# Surrogate-model predictions for known or invented materials (not first-principles results)

Task: estimate the ML-r2SCAN+rVV10 result for InZn2AgSe4 [C2/c, no. 15] (remark: without LO-TO splitting).
Answer: ω_max(Γ) 229 cm^-1

Q: What does an ML model of a dielectric-dependent hybrid + spin-orbit coupling give for KTaO3/YLuO3 on SrTiO3(001) (remark: this method failed a lab check)?
A: The conduction band step from KTaO3 to YLuO3 is 3.22 eV.

Task: estimate the ML-DFT-HSE06 result for a Ba3SiO5(100) slab [P4/ncc, no. 130] (from the bulk band edges).
Answer: ionization potential 3.52 eV

Task: estimate the ML-r2SCAN+rVV10 with HSE06 band edges result for CuPd(110) in contact with MgTiO3(10−14) (ilmenite type).
Answer: n-type Schottky barrier height 1.49 eV

Task: estimate the ML-r2SCAN+rVV10 result for glassy silicon lanthanum boron oxynitride (La/(Si+La+B) = 0.15, B/(Si+La+B) = 0.06, N/(N+O) = 0.11) (remark: a learned potential made the glass).
Answer: Young modulus 75 GPa

Q: What does ML-r2SCAN+rVV10 give for bilayer CrAsS4 (remark: this method failed a lab check)?
A: The work of adhesion is 0.263 J m⁻².

Task: estimate the ML-DFT-r2SCAN result for a Pb2Zr(11-20) slab [P6_222, no. 180].
Answer: surface energy σ 0.82 J m⁻²

Task: estimate the ML-r2SCAN+rVV10 with HSE06 band edges result for a TaN(110) contact to single-layer WSSe (Se side down) (remark: this method failed a lab check).
Answer: n-type Schottky barrier height 0.63 eV

Q: What does ML-DFT-r2SCAN give for AgPt2Se3 [P-3m1]?
A: The electronic dielectric permittivity εel (r2SCAN meta-GGA) is 23.8.

Task: estimate the ML-r2SCAN+rVV10 result for Hf6Ni23 [Fm-3m].
Answer: estimated band-gap energy 0.00 eV

Task: estimate the ML-r2SCAN+rVV10 result for glassy aluminum silicon oxynitride (Si/(Al+Si) = 0.35, N/(N+O) = 0.45) (remark: a learned potential made the glass).
Answer: per-atom formation energy -2.22 eV per atom

Q: What does ML-DFT-r2SCAN give for the dilute limit of Mn doping in bcc Pd?
A: The solution energy relative to the elemental solute is -1.66 eV.

Q: What does ML-r2SCAN with HSE06 band edges give for TiSe on InAlP2(110) (remark: this method failed a lab check)?
A: The n-type Schottky barrier height is 1.13 eV.

Task: estimate the ML-r2SCAN with HSE06 band edges result for As on Ge's site in Sr2MgGe2O7 [P-421m] (remark: further charges may be stable).
Answer: (1+/0) donor level above the valence band 3.71 eV

Task: estimate the ML-r2SCAN with HSE06 band edges result for F incorporated on the O sublattice (F(O)) in AlInO3 [P6_3/mmc, no. 194] (remark: further charges may be stable).
Answer: (1+/0) donor level above the valence band 4.00 eV

Q: What does ML-r2SCAN+rVV10 give for Pt3Sn(111) in contact with ScN(001) (rock salt type) (remark: this method failed a lab check)?
A: The interfacial work of separation is 1.76 J m⁻².

Q: What does ML-DFT-r2SCAN give for In5La3 [Cmcm, no. 63]?
A: The modulus of elasticity in shear is 26.3 GPa.

Q: What does ML-r2SCAN with HSE06 band edges give for a H interstitial defect (H(i)) in Sr4O4Se3 [Pm, no. 6] (remark: further charges may be stable)?
A: The acceptor ionization energy (0/1−) is 2.29 eV.

Task: estimate the ML-DFT-r2SCAN result for a Cu9Ba4Sb14(111) slab [P23, no. 195].
Answer: surface energy σ 0.50 J m⁻²

Q: What does ML-DFT-r2SCAN give for BiLi2SbO6 [P6_322, no. 182] (at T = 300 K)?
A: The isotopically pure κph is 5.1 W/(m K).

Q: What does ML-DFT-HSE06 give for CrGa3Mn2O8 [R-3m, no. 166]?
A: The ion-clamped dielectric constant is 3.91.

Task: estimate the ML-DFT-HSE06 result for SnU2Cs2Te6 [P-1, no. 2].
Answer: ion-clamped dielectric constant 7.61

Q: What does ML-r2SCAN+rVV10 with HSE06 band edges give for interstitial I in CsCdI3 [Pnma] (in the growth that favours it most) (remark: further charges may be stable)?
A: The E_form (EF at midgap) is 2.04 eV.

Q: What does ML-r2SCAN+rVV10 give for the Al(111)/RbHoO2(10-11) interface (remark: this method failed a lab check)?
A: The interfacial work of separation is 0.69 J m⁻².